Estimates, from a fitted model

For each compound: ML-estimated thermal conductivity λ [W/mK]; ML-estimated formation energy [eV/atom]; ML-estimated bulk modulus [GPa]; ML-estimated atomic volume [Å³]; ML-estimated Debye temperature [K]
Cd₀.₃₁Be₀.₆₉Te is 4.89 -0.43 55 25.3 248
cubic CoCdP (F4̄3m) is 10.4 -0.30 120 15.44 337
Nb₀.₁₅V₀.₈₅O is 6.1 -2.26 180 9.94 581
Cr₃SbTe₃ is 2.17 -0.30 43 23.4 215
TmN₀.₉₇P₀.₀₃ is 8.3 -2.01 190 14.03 473
CsGdCl₄ is 0.99 -2.57 22 30.8 173
BaIn₄Se₇ is 0.56 -0.95 33 28.7 185
Be₀.₃₂Zn₀.₆₈Se is 5.5 -0.90 73 20.7 309
SrFBaBiS3 is 0.78 -2.03 43 25.3 231
Sr₃InAs₃ is 1.21 -1.10 43 29.2 239
CaGeN₂ is 13.4 -0.84 130 13.22 515
Pt₃(PbSe)₂ is 4.08 -0.35 77 21.5 155
ZnHfS₃ is 1.89 -1.44 53 21.3 263
AlSBr is 2.54 -1.39 14 26.6 192
KAg₅Te₃ is 0.210 -0.33 36 26.1 137
Eu₂Hf₂O₇ (europium hafnate) is 2.76 -3.71 180 13.28 437